Values estimated by a neural network for real and hypothetical materials (not simulated directly):

Task: estimate the ML-r²SCAN result for NaSr3SbO6 (R-3c, #167).
Answer: phonon contribution to the Helmholtz free energy (T = 200 K) 41 meV/atom

Q: What does ML-r²SCAN give for SZn5 (P6/mmm)?
A: The phonon contribution to the Helmholtz free energy (T = 200 K) is -3 meV/atom.

Q: What does ML-r²SCAN give for the magnesium nickel oxide Mg3NiO4 (Pmn21, #31)?
A: The phonon contribution to the Helmholtz free energy (T = 200 K) is 65 meV/atom.

Q: What does ML-r²SCAN give for the strontium zinc iridium oxide Sr3ZnIrO6 (P-3m1, #164)?
A: The phonon contribution to the Helmholtz free energy (T = 200 K) is 35 meV/atom.

Q: What does ML-r²SCAN+rVV10 give for Pb3B2S6 (C2/c, #15)?
A: The phonon contribution to the Helmholtz free energy (T = 200 K) is 19 meV/atom.

Task: estimate the ML-r²SCAN result for the barium ruthenium oxide Ba2Ru3O8 (Imm2, #44).
Answer: phonon contribution to the Helmholtz free energy (T = 200 K) 47 meV/atom

Task: estimate the ML-r²SCAN result for the potassium zinc hydride KZnH3 (Pm-3m, #221).
Answer: phonon contribution to the Helmholtz free energy (T = 200 K) 102 meV/atom

Task: estimate the ML-r²SCAN result for Y9B3Te3MoO30 (P-1, #2).
Answer: phonon contribution to the Helmholtz free energy (T = 200 K) 69 meV/atom

Q: What does ML-r²SCAN+rVV10 give for Tl2Bi6CSe3O8 (P21/m, #11)?
A: The phonon contribution to the Helmholtz free energy (T = 200 K) is 16 meV/atom.

Task: estimate the ML-r²SCAN result for RuNbP (P2/m).
Answer: phonon contribution to the Helmholtz free energy (T = 200 K) 28 meV/atom

Task: estimate the ML-r²SCAN+U result for BaHf(PO4)2 (I-4m2).
Answer: phonon contribution to the Helmholtz free energy (T = 200 K) 77 meV/atom

Q: What does ML-r²SCAN give for the Hf-Ni-Au compound HfNiAu (Pnma, #62)?
A: The phonon contribution to the Helmholtz free energy (T = 200 K) is -6 meV/atom.

Q: What does ML-r²SCAN+U give for CoP4O11 (P21/c, #14)?
A: The phonon contribution to the Helmholtz free energy (T = 200 K) is 92 meV/atom.

Q: What does ML-r²SCAN give for Mg4Ga2SnO9 (C2/m)?
A: The phonon contribution to the Helmholtz free energy (T = 200 K) is 66 meV/atom.

Task: estimate the ML-r²SCAN result for YbBi2O4Br (P4/mmm, #123).
Answer: phonon contribution to the Helmholtz free energy (T = 200 K) 27 meV/atom

Task: estimate the ML-r²SCAN result for the cesium titanium oxide Cs4TiO4 (P-1, #2).
Answer: phonon contribution to the Helmholtz free energy (T = 200 K) 7 meV/atom